compound & space group & method & volume per atom [Å3/atom] \\
\hline
HfMoCuGa & F$\bar{4}$3m & ML-r2SCAN & 15.4 \\
Ca3Mn4Ge4 & Immm & ML-r2SCAN & 20.1 \\